Estimates for ideal, clean interfaces

Crystal  Theory  Remark  W_sep [J m⁻²]
tetragonal FePd(101) on top of tetragonal CoSn2(110)  ML-r2SCAN+rVV10  -  2.88
cubic ScPt3(100) on top of tetragonal Rb2CaH4(001)  ML-r2SCAN+rVV10  this method failed a lab check: work of separation  1.17
orthorhombic W2C(101) on top of orthorhombic KAuO2(001)  ML-r2SCAN+rVV10  this method failed a lab check: work of separation  0.45
MAX-phase Ti2GaN(0001) on top of α-Pt2Si(101)  ML-r2SCAN+rVV10  -  4.41
P4/mmm TiAlN2(001) [rock salt (100)] on P4/nmm SnO(001)  ML-r2SCAN+rVV10  this method failed a lab check: work of separation  0.8
marcasite-type CuSe2(101) on top of tetragonal CdSiAs2(101)  ML-r2SCAN+rVV10  this method failed a lab check: work of separation  0.47
P-3m1 ZrS2(0001) on P21/m PbTi3O7(001)  ML-r2SCAN+rVV10  -  0.43
TaN(10-11) (P-6m2) on top of hexagonal TaS2(0001)  ML-r2SCAN+rVV10  -  2.87
WC-type MoP(10-10) on top of cubic Ir(110)  ML-r2SCAN+rVV10  -  4.39
cubic TiC(100) on top of orthorhombic Cu2GeTe3(010)  ML-r2SCAN+rVV10  -  1.04
hexagonal BaAgSb(10-10) on top of cubic Ca3SnO(110)  ML-r2SCAN+rVV10  -  0.81
tetragonal MoO2(101) on top of fcc Ni(111)  ML-r2SCAN+rVV10  -  2.16
Pm-3m BaMoO3(100) on F-43m NiMnSb(100)  ML-r2SCAN+rVV10  -  2.9
cubic Ba3SnO(110) on top of orthorhombic ZrGe2(010)  ML-r2SCAN+rVV10  -  1.35
hexagonal Pt2Ge(10-11) on top of hexagonal YB2(10-11)  ML-r2SCAN+rVV10  -  3.46
Pm-3m TaIr3(100) on Im-3m W(110)  ML-r2SCAN+rVV10  -  6.28